Machine-learning estimates, not calculations

* zinc-blende GaAs (F-43m), Si on As's site next to interstitial F: ML-estimated HSE06 binding energy of the complex for E_F at the CBM (energy released on pairing) -0.26 eV
* alpha-quartz SiO2, copper-gallium pair (Cu(Si)–Ga(Si)): ML-estimated HSE06 binding energy of the complex for Cu(Si)^0 + Ga(Si)^-1 -> (Cu(Si)-Ga(Si))^-1 (energy released on pairing) 0.9 eV
* Si-I, silver-chlorine pair (Ag(Si)–Cl(i)): surrogate HSE06 binding energy of the complex for neutral pair from neutral constituents (energy released on pairing) 1.56 eV
* baddeleyite-type HfO2, tin-hydrogen pair (Sn(Hf)–H(i)): ML-estimated HSE06 binding energy of the complex for Sn(Hf)^0 + H(i)^-1 -> (Sn(Hf)-H(i))^-1 (energy released on pairing) 0.41 eV
* theta-Al2O3, hafnium-carbon pair (Hf(Al)–C(i)): surrogate HSE06 binding energy of the complex for Hf(Al)^+1 + C(i)^+2 -> (Hf(Al)-C(i))^+3 (energy released on pairing) -1.09 eV
* hexagonal GaN, silicon-beryllium pair (Si(N)–Be(i)): ML-predicted HSE06 binding energy of the complex for neutral pair from neutral constituents (energy released on pairing) 3.24 eV
* beta-Ga2O3 (C2/m), La on Ga's site next to Si on Ga's site: surrogate HSE06 binding energy of the complex for La(Ga)^0 + Si(Ga)^+1 -> (La(Ga)-Si(Ga))^+1 (energy released on pairing) 0.16 eV
* 4H-SiC (#186), nitrogen-copper pair (N(C)–Cu(i)): ML-estimated HSE06 binding energy of the complex for N(C)^+1 + Cu(i)^-1 -> (N(C)-Cu(i))^0 (energy released on pairing) 1.1 eV
* monoclinic ZrO2 (P21/c), Ag on Zr's site next to Mg on Zr's site: estimated HSE06 binding energy of the complex for Ag(Zr)^-2 + Mg(Zr)^-2 -> (Ag(Zr)-Mg(Zr))^-4 (energy released on pairing) -0.25 eV
* InGaZnO4 (#10), silver-tantalum pair (Ag(Ga)–Ta(Zn)), alloy with ordered site occupancy: estimated HSE06 binding energy of the complex for Ag(Ga)^-1 + Ta(Zn)^+3 -> (Ag(Ga)-Ta(Zn))^+2 (energy released on pairing) 1.25 eV